{"compound": "TiTaGaC", "space_group": "P-6m2", "method": "ML-DFT-r2SCAN", "energy of formation [eV per atom]": -0.76}
{"compound": "IrAl2TiO5F3", "space_group": "P21/c", "system": "(11-1)-oriented surface, from the bulk band edges", "method": "ML-DFT-HSE06", "ionization potential [eV]": 7.16}
{"compound": "Be3Zn3Se4S2", "space_group": "P1", "method": "ML-DFT-r2SCAN", "remark": "without LO-TO splitting", "top optical phonon [cm⁻¹]": 546}
{"compound": "CoPGe", "space_group": "Pnma", "system": "(101)-oriented surface", "method": "ML-DFT-r2SCAN", "surface energy [J/m²]": 1.14}
{"compound": "YNi2Al3", "space_group": "P6/mmm", "method": "an ML model of the bands' velocities (r2SCAN, with PBEsol's spin-orbit correction)", "plasma energy in r2SCAN [eV]": 4.46}
{"compound": "Gd4ThSiS3O7", "space_group": "I41/amd", "method": "ML-DFT-r2SCAN", "remark": "without LO-TO splitting", "top optical phonon [cm⁻¹]": 917}
{"compound": "GaRu4Ti5", "space_group": "P4/mmm", "method": "ML-DFT-r2SCAN", "shear modulus [GPa]": 101}
{"compound": "largely disordered PtW in contact with a-ZrO2", "method": "ML-DFT-r2SCAN", "remark": "a learned potential made the glass", "unrelaxed work of separation [J/m²]": 3.15}
{"compound": "P6/mmm Li3N(10-10) on Fd-3m LiZn(100)", "method": "ML-r2SCAN+rVV10", "remark": "this method failed a lab check", "work of separation [J/m²]": 1.22}
{"compound": "Bi2MgO4", "space_group": "C2/m", "system": "magnesium antisite on the bismuth site (MgBi), in the growth that favours it most", "method": "ML-r2SCAN with HSE06 band edges", "remark": "further charges may be stable", "formation energy with Fermi level in mid gap [eV]": 1.20}
{"compound": "W3N4", "space_group": "Pm-3m", "method": "ML-DFT-PBEsol", "bulk modulus [GPa]": 352}
{"compound": "non-crystalline germanium-tellurium-sulfur (35 at.% Ge, 47 at.% Te and 18 at.% S)", "method": "ML-r2SCAN with HSE06's shift", "remark": "a learned potential made the glass; this method failed a lab check", "predicted Tauc gap [eV]": 0.63}
{"compound": "non-crystalline gallium-palladium-selenium (16 at.% Ga, 15 at.% Pd and 69 at.% Se)", "method": "an ML model of a learned potential", "density [g/cm³]": 4.50}
{"compound": "non-crystalline Y-doped Ta2O5 (18 cation % Y)", "method": "ML-r2SCAN+rVV10", "remark": "a learned potential made the glass", "density [g/cm³]": 7.34}
{"compound": "MnGa4SiNi6Au6", "space_group": "P1", "method": "ML-DFT-r2SCAN", "predicted band gap [eV]": 0.00}
{"compound": "I4/mmm Sr3Ti2O7(001) on P63/mmc WSe2(0001), fit 2", "method": "ML-r2SCAN+rVV10", "remark": "this method failed a lab check", "work of separation [J/m²]": 0.40}
{"compound": "Sb2Te2Se(0001) on top of AgCl(100)", "method": "ML-r2SCAN+rVV10", "remark": "this method failed a lab check", "work of separation [J/m²]": 0.41}
{"compound": "Pd5HgSe", "space_group": "P4/mmm", "system": "(001)-oriented surface", "method": "ML-DFT-r2SCAN", "adsorption energy of F by r2SCAN [eV]": 0.53}
{"compound": "GaAs0.625Sb0.375/In0.5Ga0.5As on GaAs(001)", "method": "ML-HSE06 + SOC", "remark": "this method failed a lab check", "electron barrier from the first layer into the second [eV]": -0.46}
{"compound": "WNbCsO6", "space_group": "Cc", "method": "ML-DFT-HSE06", "predicted band gap [eV]": 4.41}
{"compound": "Ga3AuY2", "space_group": "Fmmm", "method": "ML-DFT-r2SCAN", "energy of formation [eV per atom]": -0.81}
{"compound": "non-crystalline Si35.7Al4.4O24N36", "method": "ML-r2SCAN+rVV10", "remark": "a learned potential made the glass", "density [g/cm³]": 2.86}
{"compound": "PbNb3Th2O9", "space_group": "C2/c", "system": "(111)-oriented surface", "method": "ML-RPBE", "adsorption energy of N by RPBE [eV]": -0.92}
{"compound": "Zr3Co in contact with a-HfO2", "method": "ML-DFT-r2SCAN", "remark": "a learned potential made the glass; this method failed a lab check", "effective work function [eV]": 3.49}